Neural-network predictions for known or invented materials:

V2CrZn in P-62m, #189, vacancy-mediated Cr self-diffusion, path: the easiest | ML-r2SCAN on a learned potential's paths | migration energy: 1.42 eV
AgBiO2 in R3m, #160 | ML-r2SCAN+rVV10 (remark: without LO-TO splitting) | maximum zone-center phonon frequency (no LO-TO splitting): 525 cm^-1
Mo(110) on MgGa2O4(001) (spinel structure) | ML-r2SCAN+rVV10 (remark: this method failed a lab check) | W_sep: 1.35 J m⁻²
Hf3TiRh2 in R3, #146 | ML-r2SCAN, quasi-harmonic to first order | mean linear thermal expansion coefficient at 300 K from r2SCAN: 7.4 ppm/°C
rhombohedral RbSmSe2 (10-14)/tetragonal CuInSe2 (110) stack | ML-r2SCAN+rVV10 (remark: this method failed a lab check) | W_sep: 0.53 J m⁻²
Zr in P6_3/mmc, #194, dilute Co dopant | ML-DFT-r2SCAN | enthalpy of solution from the pure element: 1.00 eV
NbPdPtAl(100) in P4mm, #99 | ML-RPBE | adsorption energy of atomic carbon at the GGA-RPBE level: 1.66 eV
Na4Yb(AlO3)2 in Pnnm | ML-DFT-r2SCAN | formation energy: -2.57 eV atom⁻¹
In0.375Al0.625As0.4375Sb0.5625/InSb0.0625As0.9375 interface, coherently strained to (110)-oriented GaAs0.1875Sb0.8125 | ML-HSE06 with spin–orbit coupling (remark: this method failed a lab check) | valence-band edge of In0.375Al0.625As0.4375Sb0.5625 above that of InAs0.9375Sb0.0625: 0.06 eV
LaRh6Sn3Si in P-6m2 | ML-DFT-r2SCAN | plasma energy ħω_p: 3.05 eV
BaPdRhAs2 in I-4m2, #119 | ML-DFT-r2SCAN | formation energy: -0.86 eV atom⁻¹
LaGaO3(0001) in R-3, #148, from the bulk band edges | ML-DFT-HSE06 | VBM depth below vacuum: 5.34 eV
Ca4NCl5 in I4/m, #87 | ML-r2SCANh | ε(0): 8.4
Na3SrU3Nb2V3O24 in P1, #1 | ML-DFT-r2SCAN | incompressibility: 59 GPa
β-Al0.5In0.25Ga1.25O3/β-In0.25Al0.75GaO3 interface, coherently strained to (−201)-oriented β-Al0.25In0.25Ga1.5O3 | an ML model of a dielectric-dependent hybrid with spin–orbit coupling (remark: this method failed a lab check) | conduction-band edge of β-Al0.75In0.25GaO3 above that of β-Al0.5In0.25Ga1.25O3: 0.24 eV
kagome CoSn (10-10)/CaCu5-type YCo5 (0001) stack | ML-r2SCAN+rVV10 (remark: this method failed a lab check) | W_sep: 3.82 J m⁻²
Ca2Sr(PO4)2 in R-3m, #166 | ML-DFT-HSE06 | estimated E_gap: 7.45 eV
BaGeO3(10-12) in P6_3/mmc, #194, from the bulk band edges | ML-r2SCAN+U | VBM depth below vacuum: 6.53 eV
C24H16Cu2FeI4N8 in P-1, #2 | ML-r2SCAN+rVV10 | shear modulus of elasticity: 6.7 GPa
Ti4Ge2N3 in R-3m, #166, neutral vacancy on the Ge sublattice, Ge-rich | ML-DFT-r2SCAN | defect formation energy: 0.19 eV
CsRb2BP2 in R3m, #160 | ML-r2SCAN+rVV10 | average electron effective mass: 0.58 m_e
Be3CdPo4 in I-42m, #121 | ML-DFT-r2SCAN | average electron effective mass: 0.138 m_e
hcp Tl (0001)/tetragonal CuGaS2 (101) stack | ML-r2SCAN+rVV10 (remark: this method failed a lab check) | W_sep: 0.70 J m⁻²
PdZn contact on AlN (0001) | ML-r2SCAN with HSE06 band edges (remark: this method failed a lab check) | Ec − EF at the interface: 2.74 eV
K4BaI6 in R-3c, (11-20) surface | ML-r2SCAN+rVV10 | specific surface energy: 0.19 J m⁻²
CdP2 in I4122, B on P's site, in the growth that favours it most | ML-r2SCAN with HSE06 band edges (remark: further charges may be stable) | formation energy (EF = Eg/2): 2.61 eV
Sc4Pd7Ge6 in P2_1/c, #14 | ML-DFT-r2SCAN | incompressibility: 135 GPa
CdSe/Al0.625In0.375As interface, coherently strained to (001)-oriented GaAs | ML-HSE06 with spin–orbit coupling (remark: this method failed a lab check) | valence-band edge of CdSe above that of In0.375Al0.625As: -0.46 eV
In2O3–HfO2 glass (70.9 mol% In2O3, 29.1 mol% HfO2) | ML-DFT-r2SCAN (remark: a learned potential made the glass) | static dielectric constant: 17.1
Cmcm CaAg(010) on P63/mmc GaS(0001) | ML-r2SCAN+rVV10 with HSE06 band edges (remark: this method failed a lab check) | Ec − EF at the interface: 0.27 eV
Sn3B4O in R-3m, #166 | ML-DFT-PBEsol | bulk resistivity at room temperature: 12.6 μΩ-cm
CaVO3·H2O in Pnma, #62, vacancy on the O sublattice, in the growth that favours it most | ML-r2SCAN+rVV10 with HSE06 band edges (remark: further charges may be stable) | formation energy (EF = Eg/2): 1.81 eV